Surrogate-model predictions

ferroelectric orthorhombic HfO2, oxygen-site carbon next to a vanadium interstitial / surrogate HSE (remark: shallow levels aren't counted) / (4−/5−) CTL above the VBM 6.06 eV